BaCu3(P2O7)2 (P21/c) by ML-r²SCAN+U and HSE06 => static dielectric constant ε_0 7.4
Rb2Se (Cmcm) by ML-HSEsol => static dielectric constant ε_0 7.2
LaPO4 (P21/c) by ML-r2SCAN => static dielectric constant ε_0 12.4
RbTiO3 (P-1) by ML-r2SCAN => static dielectric constant ε_0 9.6
OsBeGe (P3112) by ML-r²SCAN and r²SCAN+rVV10 => static dielectric constant ε_0 38.2
Tm2O2S (P-3m1) by ML-r2SCAN => static dielectric constant ε_0 12.9
Mn2Nb2CrRhO12 (Cc) by ML-r²SCAN+U and HSE06 => static dielectric constant ε_0 25.2
ErNbO4 (I41/a) by ML-r2SCAN => static dielectric constant ε_0 19.8
CsCl (Cmcm) by ML-r²SCAN and r²SCAN+rVV10 => static dielectric constant ε_0 5.75
Zr3AlSnBiOs2Rh2 (I-42d) by ML-r2SCAN => static dielectric constant ε_0 34.0
Ca2As2O7 (P21/c) by ML-r2SCAN => static dielectric constant ε_0 8.9
BaMo4O12 (P1) by ML-r²SCAN+U and HSE06 => static dielectric constant ε_0 31.8
SrGe2F6 (C2/c) by ML-r2SCAN => static dielectric constant ε_0 7.4
Zn3CuH8N4F4 (I-42d) by ML-r²SCAN and HSE06 => static dielectric constant ε_0 6.18
YVO4 (I41/a) by ML-r2SCAN => static dielectric constant ε_0 15.6
Na6Ca2Cd2Sb2O15 (P212121) by ML-r2SCAN => static dielectric constant ε_0 10.4